Calculated results with some random noise added

[approximate HSE06] InGaZnO4 (P2/m), nearest-neighbour pair of Sn substituting for In and an empty O lattice site, an ordered alloy: fixed-charge binding energy (q = +3) = -0.75 eV
[approximate HSE06] rhombohedral LaAlO3, 1NN complex of the O vacancy with the F-on-O substitution: binding energy with pair and constituents neutral = 0.06 eV
[approximate HSE06] diamond cubic Si, Au-on-Si substitution adjacent to the In-on-Si substitution: binding energy (attraction positive) for Au_Si(+1) + In_Si(-1) → Au_Si–In_Si(0) = 1.41 eV
[approximate HSE06] wurtzite AlN, complex of Ca at an Al site and a Hf atom occupying an Al site: E_B (neutral) = 4 eV
[approximate HSE06] monoclinic HfO2, Li interstitial beside Sn substituting for Hf: binding energy of the neutral pair = 1.03 eV
[approximate HSE06] monoclinic ZrO2, N on O's site next to a vacancy of O: energy released by the reaction N_O(+2) + v_O(+2) → N_O–v_O(+4) = -0.21 eV
[approximate HSE06] cubic ZnSe, 1NN complex of the H_i defect with the In_Zn substitutional defect: binding energy (positive if they attract) (In_Zn(+1) + H_i(-1) → In_Zn–H_i(0)) = 0.86 eV
[approximate HSE06] zinc-blende GaP, nearest-neighbor pair of S substituting for P and substitutional S on the P sublattice (remark: the host may rearrange around S_P–S_P(0)): neutral complex dissociation energy = 0.71 eV
[approximate HSE06] bulk hexagonal BN, nearest-neighbor pair of N replacing a B atom and N substituting for B: energy released by the reaction N_B(+1) + N_B(+1) → N_B–N_B(+2) = -1.54 eV
[approximate HSE06] HfZrO4 (Pc), hydrogen interstitial beside gallium on the hafnium site, an ordered alloy (remark: some electrons of Ga_Hf(-3) may be the host's own; the host may rearrange around Ga_Hf(-3)): binding energy (Fermi level at the conduction band's bottom) = -0.36 eV
[approximate HSE06] α-quartz SiO2, C on Si's site next to interstitial Cu (remark: C_Si–Cu_i(-3) can rearrange into a lower defect; the host may rearrange around C_Si–Cu_i(-3); some electrons of C_Si–Cu_i(-3) may be the host's own; C_Si–Cu_i(-3) may not be converged; C_Si–Cu_i can rearrange into a lower defect; some electrons of C_Si(-2) may be the host's own; the host may rearrange around C_Si(-2); the host may rearrange around Cu_i(-1)): binding energy (positive if they attract) (Fermi level at the conduction band's bottom) = 1.71 eV
[approximate HSE06] theta-Al2O3, nearest-neighbour pair of one N atom in place of a host O atom and interstitial H: binding energy for E_F pinned at the conduction band's bottom = -0.61 eV
[approximate HSE06] bulk 2H-MoS2, Nb_Mo-V_Mo complex: binding energy evaluated at mid-gap = -0.29 eV
[approximate HSE06] 4H-SiC (P63mc), C-on-Si substitution directly beside an extra C atom between lattice sites: association energy for C_Si(0) + C_i(0) → C_Si–C_i(0) = 3.5 eV
[approximate HSE06] 2H-WSe2 (P63/mmc), 1NN complex of the N-on-Se substitution with the Cl-on-Se substitution: binding energy at E_F = mid-gap = 0.75 eV
[approximate HSE06] tetragonal SrTiO3 (I4/mcm), complex of a vacancy on the strontium site and a missing strontium atom (remark: sensitive to the host's soft mode; the perfect host can distort, which the reference lacks; the host may rearrange around v_Sr–v_Sr(0); the host may rearrange around v_Sr(0)): binding energy (positive if they attract) (Fermi level at the host's own trapped hole's level) = 0.49 eV